ML-r2SCAN gives rhombohedral YBi3V4O16 [#167] a predicted volume deformation potential of the band gap aV of 1.65 eV.
ML-r2SCAN gives a neutral Si vacancy (V_Si) in orthorhombic SrFeSi2 [#63] (Si-rich) an unrelaxed defect formation energy of 1.28 eV.